Estimates, from a fitted model

ML-estimated atomic volume [Å³/atom]:
NbIn2B4Rh = 12.2
Rh4In12Ca3 [P63/mmc, #194] = 22
HfKAsO5 = 15.3
Sr0.9TiCd0.1O3 = 11.9
KPr(CO3)2 = 13.2
NiSmB5O10 = 8.8
ScBaSr2N6 = 16.6
V2SrCs2O7 = 18.9
YNi2B2 [I4/mmm] = 12.1
Ag3MoKO3 [Pmn21] = 17.8
Rb4Pb2Ag7 = 31
YNaSe2 = 25
CuEr2SrO5 = 12.9
Pt3Cd2Al6Mg2Li3 = 16.1
Mo3O3Br = 15.4
Hf0.27Pd0.73B2 = 9.4